Estimates for ideal, clean interfaces

ZrS$_{2}$(0001) (P$\bar{3}$m1)/AlP(111)A (F$\bar{4}$3m) interface by surrogate r2SCAN+rVV10 → work per unit area to separate the interface into two free surfaces 0.38 J/m²
FeNi$_{3}$(110) (Pm$\bar{3}$m)/Nb$_{5}$Si$_{3}$(110) (I4/mcm) interface by surrogate r2SCAN+rVV10 → work per unit area to separate the interface into two free surfaces 4.34 J/m²
ZrPtGe(100) (Pnma)/SrN$_{2}$O$_{6}$(100) (Pa$\bar{3}$) interface by surrogate r2SCAN+rVV10 (remark: this method failed a lab check: work of separation) → work per unit area to separate the interface into two free surfaces 3.48 J/m²
Al(111) on YF$_{3}$(111) (β-YF3 structure) by surrogate r2SCAN+rVV10 (remark: this method failed a lab check: a work of adhesion's change between two substrates) → reversible work per unit area to separate the interface into two free surfaces 0.55 J/m²